README: all listed values are machine-learned estimates of what the stated method would give and should not be cited as calculations or measurements. Some random noise has been added.

[ML-HSE06] The complex binding energy (sum of the two neutral formation energies minus that of the neutral pair) for a vacant O site and the Fe-on-Zr substitution side by side in Hf0.5Zr0.5O2 in hafnia's polar orthorhombic form, with Hf and Zr in alternate (001) planes is 3.9 eV.
Based on ML-HSE06, the pairing energy (isolated neutral defects minus neutral pair, positive if bound) for a pair of adjacent defects in SiGe (F-43m) comprising an extra B atom between lattice sites and one Ta atom in place of a host Si atom is estimated at about 1.6 eV.
Within ML-HSE06, the interstitial binding energy (relative to the existing neutral cluster and a distant neutral interstitial, positive if bound) for one Cu atom in an interstitial position trapped by a vacancy with four Zn on neighbouring lattice sites in silicon comes to 1.55 eV.
In the case of the 1NN complex of the Si_Ge substitutional defect with interstitial Cr in GeO2 (P42/mnm), the complex binding energy (sum of the two neutral formation energies minus that of the neutral pair) from ML-HSE06 is 0.9 eV.
For the complex binding energy (sum of the two neutral formation energies minus that of the neutral pair) of a pair of adjacent defects in bixbyite Y2O3 comprising an interstitial Ni atom and a single Nb interstitial, ML-HSE06 yields 0.85 eV.
Entry for an extra Au atom between lattice sites at the boundary between Si(001) and a film of alpha-FeSi2 (remark: an idealized interface): ML-r2SCAN best-site segregation energy (interface minus semiconductor interior) = -2.2 eV.
As for the In(101)/rock salt-type HfC(001) boundary decorated with S at 1/2 monolayer coverage (remark: this method has passed no lab check, and failed one on pairs that react), the work of separation after relaxation with ML-r2SCAN+rVV10 comes out at 0.6 J/m².
The entry for Re occupying one Ge site paired with C at a site normally held by Si at nearest-neighbour distance in SiGe, ordered as zinc blende (the real alloy is random) (remark: all defects neutral) records the ML-HSE06 binding energy as about 0.91 eV.
Density functional theory with ML-r2SCAN puts the relaxed separation energy per unit area for the Bi(0001)/wurtzite-type ZnO(10-10) stack with 2.71 ML of N between the layers (remark: not checked against measurements) at 0.0 J/m2.
We report the ML-HSE06 binding energy (cost of moving the two defects far apart, all species neutral) for an extra Ag atom between lattice sites and substitutional Se on the O site side by side in Sc2O3 (Ia-3) as about 0.9 eV.
Next is the nearest-neighbour pair of substitutional vanadium on the Ge site and one Li atom in an interstitial position in SiGe, ordered as zinc blende (the real alloy is random), where ML-HSE06 puts the neutral-state binding energy at 0.7 eV.
Method: ML-HSE06; property: capture energy (drop in energy on adding one neutral interstitial to the neutral cluster); structure: the N2V complex in germanium after capturing the Ag interstitial; value: 3.6 eV.
